Compound  Space group  System  Theory  Result
KGe3O  R-3m  -  ML-DFT-HSE06  predicted E_g 0.98 eV
Mo3Ni  Pm-3m  (2 1 1) facet  ML-DFT-r2SCAN  E_vac − E_F 4.28 eV
NiBiSb3Pd2  C2/m  -  ML-DFT-r2SCAN  formation energy per atom -0.24 eV atom⁻¹
Rb6Na2MnMo6O24·12H2O  R-3m  -  ML-r2SCAN+U+rVV10  formation energy per atom -1.61 eV atom⁻¹